Approximate values from a learned model (not calculations).

ML-r²SCAN gives Tm2PdGe (Cmc2_1) a formation enthalpy of -0.98 eV/atom. ML-r²SCAN+rVV10 predicts that bilayer Sb2Se3 (remark: this method failed a lab check) has a work of separation W_sep of 0.302 J m⁻². ML-r²SCAN+rVV10 predicts that K2LaScTe4 (P-3m1) has a hole effective mass of 0.65 m0. ML-r²SCAN predicts that Pb2SiO6 (P4_2/mnm) has a formation enthalpy of -1.49 eV/atom. ML-HSE06 with spin-orbit coupling where it matters, over all directions predicts that Zr3Sn2Ge2Te10W3 (P3) (carriers: electrons) has an average electron effective mass of 0.46 m0. ML-r²SCAN gives CsNa2YNb2O8(10-12) surface (P-3) an ionization potential of 6.15 eV. ML-r²SCAN predicts that non-crystalline Y0.44Hf0.34Si0.15W0.07O0.849N0.667 (remark: a learned potential made the glass) has a static dielectric constant of 19.8. ML-r²SCAN predicts that non-crystalline Si0.43Al0.38Hf0.19O1.551N0.172 (remark: a learned potential made the glass) has a static dielectric constant of 8.2. ML-r²SCAN+rVV10 predicts that R-3c LaAlO3(11-20) on R-3m KErTe2(10-14) (remark: this method failed a lab check) has a W_sep of 0.78 J m⁻². ML-r²SCAN, quasi-harmonic to first order gives Hf2Rh5PdB (I4mm) a direction-averaged linear expansion coefficient α_L(300 K) computed with the r2SCAN functional of 8.0 10⁻⁶/K. ML-HSE predicts that O on As's site in Ca2SrAs4 (Fdd2) (remark: further charges may be stable) has a (+1/0) donor level above the valence band of 0.43 eV. ML-r²SCAN+rVV10 gives the (11-3) surface of RbLaPb4Se3S3 (P-1) a surface energy σ of 0.37 J m⁻².